Estimates for ideal, clean interfaces

{"formula": "Ti2N(210)/Al(111)", "xc": "estimated r²SCAN+rVV10", "interfacial work of separation [J/m^2]": 2.9}
{"formula": "CuAu(101)/TaN-terminated Ta2N(−12−11) stack", "xc": "estimated r²SCAN+rVV10", "remark": "this method has passed no lab check, and failed one on pairs that react", "interfacial work of separation [J/m^2]": 3.12}
{"formula": "LaSb(100)/SiC2N4(110)", "xc": "estimated r²SCAN+rVV10", "remark": "this method failed a lab check: work of separation", "interfacial work of separation [J/m^2]": 0.44}
{"formula": "Cs2HgO2(110)/Li2PdO2(001)", "xc": "estimated r²SCAN+rVV10", "interfacial work of separation [J/m^2]": 0.8}